Approximate values: calculated results with some random noise added.

What does approximate r2SCAN+rVV10 with HSE06 band edges give for the conduction-band offset (ZrO2 minus Nb2O5) of Fm-3m ZrO2(110) on C2/c Nb2O5(100)? about 0.48 eV.
Approximate r2SCAN+rVV10 with HSE06 band edges predicts the conduction-band offset (InVO4 minus MgAl2Se4) for Cmcm InVO4(010) on R-3m MgAl2Se4(0001) to be -1.26 eV.
Note that the approximate r2SCAN+rVV10 with HSE06 band edges conduction-band offset (ThSe2 minus ZrMo2O8) for Pnma ThSe2(001) on a C2/c ZrMo2O8(20-1) substrate is 0.12 eV.
The approximate r2SCAN+rVV10 with HSE06 band edges prediction for the conduction-band offset (BeSiN2 minus Ge) of Pna21 BeSiN2(010) on a Fd-3m Ge(111) substrate is about 2.85 eV.
